# Properties predicted by machine learning for known or invented materials (not calculations)

KHf2N3 in P21/c was studied in ML-r2SCAN, where its average electron effective mass equals 0.6 m_0.